Estimated by a model fitted to DFT

4H-SiC (P63mc), Al on Si's site next to Pd on Si's site by surrogate DFT-HSE06 (remark: shallow levels aren't counted) -> transition level above valence band (+1/0) 0.08 eV